Estimates, from a fitted model

compound | ML-estimated volume per atom [Å³]
Ta₂Si₅Ge₂Ir₃Rh₂: 14.5
CuI₂K₂O₄S: 23
Rb₂InO₃: 19.7
Ca2CeAl4Pd2Pt2: 19.7
TaCoSn0.7Ga0.3: 16.7
HO₅SeBrN₃Cl (P2₁/c): 16.2
BaCaPb: 38
LiGdSn: 24
YCu₀.₂₅Au₀.₇₅: 22
NiHg(SCN)₄: 19.3
In₄Ni₉: 13.4
Lu₁.₉₉Sc₀.₀₁BaTe₂S₂O₁₄ (P1̄): 14.4
Sc₈Te: 24
Sr₃Bi₂Pt₃Cl₂₄: 27
Na₂C₁.₂₅P₀.₇₅O₄: 12.6
Y₄MnNb₃Al₆Ge₇: 18.4
RbGaSe₂O₈ (P2/c): 15.2
ZnH₄Ga₂IO₅ (P2₁/c): 13.8
Li9Gd6Al4Sb3Pd6: 19.1
CaIn₂Pd: 22
Rb₃TmV₂O₈: 17.3
Cs₃(Ag₄Se₃)₂: 27
ReLi₈Br₆N₂: 19.0
Nd4GeRu: 27